At the ML model of a dielectric-dependent hybrid + spin-orbit coupling level, KTa0.25Nb0.75O3/K0.5Ag0.5Ta0.75Sb0.25O3 on SrTiO3(001) (remark: this method failed a lab check) shows a hole barrier from the first layer into the second layer of -0.12 eV.
At the ML model of a dielectric-dependent hybrid + spin-orbit coupling level, the SrTiO3/PbSnO3 heterojunction, (001) orientation, at the in-plane lattice constant of CaTiO3 (remark: this method failed a lab check) shows a hole barrier from the first layer into the second layer of -0.47 eV.
At the ML model of a dielectric-dependent hybrid + spin-orbit coupling level, the KxAg1−xNbO3 (x = 0.5)/AgTaO3 heterojunction, (001) orientation, at the in-plane lattice constant of LaSc0.25In0.75O3 (remark: this method failed a lab check) shows a hole barrier from the first layer into the second layer of -0.08 eV.
At the ML model of a dielectric-dependent hybrid + spin-orbit coupling level, the β-(AlxGa1−x)2O3 (x = 0.375)/β-Al0.5In0.25Ga1.25O3 heterojunction, (010) orientation, at the in-plane lattice constant of β-Al0.5In0.5GaO3 (remark: this method failed a lab check) shows a hole barrier from the first layer into the second layer of -0.05 eV.
At the ML model of a dielectric-dependent hybrid + spin-orbit coupling level, the SrZrxHf1−xO3 (x = 0.75)/Y0.5Bi0.5Al0.25Sc0.75O3 heterojunction, (001) orientation, at the in-plane lattice constant of AgTaO3 (remark: this method failed a lab check) shows a hole barrier from the first layer into the second layer of -1.48 eV.
According to an ML model of a dielectric-dependent hybrid + spin-orbit coupling, the LaAlxSc1−xO3 (x = 0.75)/KNbxSb1−xO3 (x = 0.75) heterojunction, (001) orientation, at the in-plane lattice constant of PbTiO3 (remark: this method failed a lab check) has a hole barrier from the first layer into the second layer of 0.20 eV.
At the ML model of a dielectric-dependent hybrid + spin-orbit coupling level, the β-AlInxGa1−xO3 (x = 0.25)/β-AlGaO3 heterojunction, (−201) orientation, at the in-plane lattice constant of β-Al0.75Ga1.25O3 (remark: this method failed a lab check) shows a hole barrier from the first layer into the second layer of 0.22 eV.
According to an ML model of a dielectric-dependent hybrid + spin-orbit coupling, the KNbO3/LaxBi1−xInO3 (x = 0.5) heterojunction, (001) orientation, at the in-plane lattice constant of AgNbO3 (remark: this method failed a lab check) has a hole barrier from the first layer into the second layer of -0.82 eV.
According to an ML model of a dielectric-dependent hybrid + spin-orbit coupling, the AgNbO3/PbTiO3 heterojunction, (001) orientation, at the in-plane lattice constant of CaTiO3 (remark: this method failed a lab check) has a hole barrier from the first layer into the second layer of -0.21 eV.
At the ML model of a dielectric-dependent hybrid + spin-orbit coupling level, the NaSbO3/LaGaxSc1−xO3 (x = 0.25) heterojunction, (001) orientation, at the in-plane lattice constant of K0.5Ag0.5TaO3 (remark: this method failed a lab check) shows a hole barrier from the first layer into the second layer of -0.69 eV.
At the ML model of a dielectric-dependent hybrid + spin-orbit coupling level, the LaxY1−xGaO3 (x = 0.5)/SrTixGe1−xO3 (x = 0.25) heterojunction, (001) orientation, at the in-plane lattice constant of SrTiO3 (remark: this method failed a lab check) shows a hole barrier from the first layer into the second layer of -0.27 eV.
At the ML model of a dielectric-dependent hybrid + spin-orbit coupling level, the β-Al1.25In0.5Ga0.25O3/β-(AlxGa1−x)2O3 (x = 0.625) heterojunction, (010) orientation, at the in-plane lattice constant of β-Al1.5In0.25Ga0.25O3 (remark: this method failed a lab check) shows a hole barrier from the first layer into the second layer of -0.02 eV.